Mg2CdZn2Te5 in C2; ML-r²SCAN; hole mass 0.73 m_e
interface of InGaAs (In content 25%) with InAsP (P content 62.5%) on GaAs(001); ML-HSE06 with spin–orbit coupling (remark: this method failed a lab check); hole barrier from the first layer into the second 0.12 eV
amorphous Zn₉Ge₆₆As₁₃Se₁₂ (at.%); ML-r2SCAN with HSE06's shift (remark: a learned potential made the glass; this method failed a lab check); predicted Tauc gap 0.53 eV
TiAl (101) coating on Si-terminated Mo₃Si (110); ML-r2SCAN+rVV10 (remark: this method failed a lab check); work of separation 3.68 J/m²
PSb3S6 in P21/m, (10-1) surface, from the bulk band edges; ML-r2SCAN+rVV10; ionization energy 5.39 eV
RuB₂/6H-SiC (0001) Schottky contact; ML-r2SCAN with HSE06 band edges (remark: this method failed a lab check); electron barrier 1.32 eV
CuMg₂AlS₄ in I4̄; ML-HSE06; predicted band gap 3.48 eV
P41212 SiO2(100) on Fm-3m Rb2Se(111); ML-r2SCAN+rVV10 (remark: this method failed a lab check); work of separation 1.33 J/m²